Estimates for ideal, clean interfaces

{"formula": "ZrPtGe(100) on CoAsS(100)", "xc": "ML-predicted r²SCAN+rVV10", "remark": "this method failed a lab check: work of separation", "work of interfacial separation [J m⁻²]": 3.11}
{"formula": "P63/mmc Ru(0001) on R3m GeTe(11-20)", "xc": "ML-predicted r²SCAN+rVV10", "remark": "this method failed a lab check: work of separation", "work of interfacial separation [J m⁻²]": 2.66}